{"formula": "Pd2Au3In3", "sg": "P-62m", "case": "(0001) surface", "xc": "ML-DFT-r2SCAN", "direction-averaged surface stress (tensile positive) [N/m]": 1.51}
{"formula": "tetragonal Y15Sb7AsPt6", "sg": "I4/mmm, #139", "xc": "ML-r2SCAN+rVV10", "optical reflectivity R at 650 nm [%]": 36.3}
{"formula": "monoclinic DySCl", "sg": "P21/c, #14", "case": "at 300 K", "xc": "ML-DFT-r2SCAN", "lattice part of the thermal conductivity along c [W m-1 K-1]": 3.13}
{"formula": "Zr4SiNi", "sg": "I422", "xc": "ML-DFT-r2SCAN", "Young modulus [GPa]": 99}